Estimates for ideal, clean interfaces

Q: What does surrogate r2SCAN+rVV10 give for VTc(100) grown on Sr2Nb5O9(001)?
A: The work per unit area to separate the interface into two free surfaces is 4.2 J/m2.

Task: estimate the surrogate r2SCAN+rVV10 result for Fm-3m TiN(100) on P-1 CaGe2O5(100) (remark: this method failed a lab check: work of separation).
Answer: work per unit area to separate the interface into two free surfaces 0.9 J/m2

Task: estimate the surrogate r2SCAN+rVV10 result for WN(10-10) grown on YB4(110).
Answer: work per unit area to separate the interface into two free surfaces 2.6 J/m2

Q: What does surrogate r2SCAN+rVV10 give for Tc(10-11) grown on LuPd(111)?
A: The work per unit area to separate the interface into two free surfaces is 3.5 J/m2.